# Neural-network predictions for possibly hypothetical materials (not simulated directly)

## a-In0.61Sn0.35P0.04O1.715
ML-r2SCAN+rVV10 results
remark: a learned potential made the glass
formation energy: -1.82 eV/atom

## amorphous Fe54Pb38Co8 oxide
ML-r2SCAN+rVV10 results
remark: a learned potential made the glass
formation energy: -1.70 eV/atom